Approximate values: calculated results with some random noise added.

Within the approximate PBE0 approximation, the E_bind (positive = bound) for S_N^+1 + S_N^+1 ⇌ (S_N–S_N)^+2 for a nearest-neighbor S_N–S_N pair in wurtzite aluminium nitride takes the value about -0.38 eV.
The E_bind (positive = bound) for EF at the VBM that approximate HSE06 assigns to a nearest-neighbor V_Sn–Y_Sn pair in α-tin(II) oxide is 0.5 eV.
The E_bind (positive = bound) for Be_Si^-1 + Be_Si^0 ⇌ (Be_Si–Be_Si)^-1 for a nearest-neighbor Be_Si–Be_Si pair in 4H-carborundum (remark: Be_Si–Be_Si can rearrange into a lower defect), according to approximate HSE06, is -0.10 eV.
Checked the approximate HSE06 E_bind (positive = bound) for Fermi level at the host's own trapped hole's level for a nearest-neighbor N_i–Nb_Hf pair in baddeleyite-type hafnium(IV) oxide (remark: Nb_Hf–N_i can rearrange into a lower defect; N_i can rearrange into a lower defect) and got about 0.33 eV.
Within the approximate r2SCAN approximation, the E_bind (positive = bound) for La_Zr^0 + Ti_Zr^+1 ⇌ (La_Zr–Ti_Zr)^+1 for a nearest-neighbor Ti_Zr–La_Zr pair in m-zirconium(IV) oxide (remark: the host may rearrange around La_Zr–Ti_Zr(+1)) takes the value 0.34 eV.
The short answer is that the approximate HSE06 E_bind (positive = bound) for Ge_Zr^0 + V_Zr^0 ⇌ (Ge_Zr–V_Zr)^0 for Ge on Zr's site next to a vacancy of Zr in monoclinic ZrO2 (P21/c) (remark: the host may rearrange around Ge_Zr–v_Zr(0); the host may rearrange around v_Zr(0); v_Zr can rearrange into a lower defect) is about 0.8 eV.
In approximate r2SCAN, the E_bind (positive = bound) for V_As^0 + H_i^-1 ⇌ (V_As–H_i)^-1 associated with a nearest-neighbor H_i–V_As pair in cubic boron monoarsenide (F-43m) (remark: v_As–H_i(-1) can rearrange into a lower defect; v_As–H_i can rearrange into a lower defect; v_As(0) can rearrange into a lower defect) is about 3.78 eV.
What does approximate HSE06 give for the E_bind (positive = bound) for EF at the CBM of a nearest-neighbor H_i–Se_As pair in ZB gallium monoarsenide? 0.7 eV.
Entry for a nearest-neighbor V_O–Hf_Al pair in theta-aluminum(III) oxide: approximate HSE06 E_bind (positive = bound) for EF at midgap = 0.01 eV.
The E_bind (positive = bound) for EF at midgap that approximate HSE06 assigns to a nearest-neighbor Si_Y–Ca_Y pair in bixbyite yttrium sesquioxide is about 0.5 eV.
For a nearest-neighbor V_O–N_O pair in hexagonal lanthanum sesquioxide (remark: the host may rearrange around N_O–v_O(+8); N_O–v_O(+8) may not be converged; N_O(+6) may not be converged; a level of N_O–v_O may be missing), the approximate PBE0 E_bind (positive = bound) for N_O^+6 + V_O^+2 ⇌ (N_O–V_O)^+8 is about -0.96 eV.
We consider a nearest-neighbor O_N–C_N pair in beta-trisilicon tetranitride, for which the approximate r2SCAN E_bind (positive = bound) for C_N^0 + O_N^+1 ⇌ (C_N–O_N)^+1 is about 0.09 eV.
In the case of a nearest-neighbor F_i–B_Ga pair in alpha-gallium mononitride (remark: B_Ga–F_i can rearrange into a lower defect; F_i can rearrange into a lower defect), the E_bind (positive = bound) for B_Ga^0 + F_i^0 ⇌ (B_Ga–F_i)^0 from approximate HSE06 is 1.43 eV.
Approximate HSE06 predicts the E_bind (positive = bound) for V_Hf^-2 + H_i^+1 ⇌ (V_Hf–H_i)^-1 for a nearest-neighbor H_i–V_Hf pair in ferroelectric orthorhombic hafnium(IV) oxide (remark: v_Hf can rearrange into a lower defect) to be about 1.9 eV.
